Estimates for ideal, clean interfaces

| Formula | Method | Remark | Work of separation [J/m²] |
|---|---|---|---|
| YbIn(110) [Pm-3m] on an YIr<sub>2</sub>(110) [Fd-3m] substrate | ML-predicted r2SCAN+rVV10 | - | 3.02 |
| Ta<sub>2</sub>C(0001) [P-3m1] on a Ni<sub>3</sub>S<sub>2</sub>(10-11) [R32] substrate | ML-predicted r2SCAN+rVV10 | - | 3.6 |
| TiB(001) [Pnma] on a NbSe<sub>2</sub>(0001) [P6<sub>3</sub>/mmc] substrate | ML-predicted r2SCAN+rVV10 | - | 2.29 |
| P-43m Cu3NbSe4(110) on Fd-3m ZnAl2O4(110) | ML-predicted r2SCAN+rVV10 | - | 1.19 |
| Ni<sub>3</sub>Ge(100) [Pm-3m] on a ZrO<sub>2</sub>(100) [P4<sub>2</sub>/nmc] substrate | ML-predicted r2SCAN+rVV10 | this method failed a lab check: work of separation | 1.91 |
| Sc(0001) on CaCO3(10−14) (calcite structure) | ML-predicted r2SCAN+rVV10 | this method failed a lab check: a work of adhesion's change between two substrates | 1.1 |
| Au(111) [Fm-3m] on an InGaSb<sub>2</sub>(100) [P-4m2] [zincblende (110)] substrate | ML-predicted r2SCAN+rVV10 | this method failed a lab check: work of separation | 1.32 |
| Ta<sub>2</sub>GaC(0001) [P6<sub>3</sub>/mmc] on a TaSi<sub>2</sub>(0001) [P6<sub>4</sub>22] substrate | ML-predicted r2SCAN+rVV10 | - | 5.17 |
| LaGa<sub>2</sub>(0001) [P6/mmm] on a Mo(110) [Im-3m] substrate | ML-predicted r2SCAN+rVV10 | - | 3.66 |
| Au(001) on top of B-type pentoxide-structured Ta<sub>2</sub>O<sub>5</sub>(111) | ML-predicted r2SCAN+rVV10 | this method failed a lab check: a work of adhesion's change between two substrates | 0.57 |
| YbHg(110) [Pm-3m] on a FeAl<sub>6</sub>(100) [Cmcm] substrate | ML-predicted r2SCAN+rVV10 | - | 2.12 |
| Ta<sub>2</sub>C(10-10) [P-3m1] on a SiSe<sub>2</sub>(110) [Ibam] substrate | ML-predicted r2SCAN+rVV10 | this method failed a lab check: work of separation | 1.87 |
| TiC(100) [Fm-3m] on an YPt<sub>2</sub>(100) [Fd-3m] substrate | ML-predicted r2SCAN+rVV10 | - | 2.34 |
| BN(0001) [P6<sub>3</sub>/mmc] on a Ca<sub>2</sub>SiO<sub>4</sub>(100) [Pnma] substrate | ML-predicted r2SCAN+rVV10 | - | 0.37 |
| CuZn(110) on top of GeO<sub>2</sub>(100) (rutile type) | ML-predicted r2SCAN+rVV10 | this method failed a lab check: a work of adhesion's change between two substrates | 1.19 |
| P6/mmm LaCu2(10-11) on Pnma BaCu2Se2(100) | ML-predicted r2SCAN+rVV10 | this method failed a lab check: work of separation | 2.54 |
| LaCuO<sub>2</sub>(11-20) [R-3m] on a WSe<sub>2</sub>(0001) [P6<sub>3</sub>/mmc] substrate | ML-predicted r2SCAN+rVV10 | - | 0.44 |
| NbSe<sub>2</sub>(0001) [P6<sub>3</sub>/mmc] on a GaSb(110) [F-43m] substrate | ML-predicted r2SCAN+rVV10 | this method failed a lab check: work of separation | 0.41 |
| Ag<sub>2</sub>F(01-11) [P-3m1] on a Zn<sub>2</sub>SnO<sub>4</sub>(101) [Imma] [spinel (111)] substrate | ML-predicted r2SCAN+rVV10 | this method failed a lab check: work of separation | 1.19 |
| TiB<sub>2</sub>(0001) [P6/mmm] on a CaZnF<sub>4</sub>(101) [I4<sub>1</sub>/a] substrate | ML-predicted r2SCAN+rVV10 | this method failed a lab check: work of separation | 3 |
| TiCoSb(110) [F-43m] on a Sr<sub>3</sub>GeO(100) [Pnma] substrate | ML-predicted r2SCAN+rVV10 | - | 1.33 |
| Mg(0001) [P6<sub>3</sub>/mmc] on a Pt<sub>3</sub>Ge(101) [I4/mcm] substrate | ML-predicted r2SCAN+rVV10 | - | 3.06 |
| LaTe(100) [Fm-3m] on a CoPt(101) [P4/mmm] substrate | ML-predicted r2SCAN+rVV10 | - | 2.35 |
| Al(111) on top of FeB-structured TiSi(110) | ML-predicted r2SCAN+rVV10 | this method has passed no lab check, and failed one on pairs that react | 2.1 |
| P63/mmc Ta2AlC(0001) on I4/mcm Ni2B(110) | ML-predicted r2SCAN+rVV10 | - | 5.37 |
| I4/mcm Zr2Ni(110) on Cmcm BaPd(010) | ML-predicted r2SCAN+rVV10 | - | 1.67 |
| TiSi<sub>2</sub>(001) [Fddd] on a Sr<sub>3</sub>V<sub>2</sub>O<sub>8</sub>(0001) [R-3m] substrate | ML-predicted r2SCAN+rVV10 | this method failed a lab check: work of separation | 0.87 |
| CaTi<sub>2</sub>O<sub>4</sub>(010) [Cmcm] on a KLaTe<sub>2</sub>(10-14) [R-3m] substrate | ML-predicted r2SCAN+rVV10 | this method failed a lab check: work of separation | 1.17 |
| RbAgO(110) [I4/mmm] on a CaMg<sub>2</sub>Sb<sub>2</sub>(10-11) [P-3m1] substrate | ML-predicted r2SCAN+rVV10 | - | 0.59 |
| Cd(0001) on top of FeB-structured TiB(210) | ML-predicted r2SCAN+rVV10 | this method has passed no lab check, and failed one on pairs that react | 2 |
| P63/mmc Ru(0001) on P63mc CdS(11-20) | ML-predicted r2SCAN+rVV10 | this method failed a lab check: work of separation | 1.99 |
| Ce(111) on top of C-terminated tungsten carbide-structured WC(0001) | ML-predicted r2SCAN+rVV10 | this method has passed no lab check, and failed one on pairs that react | 6.2 |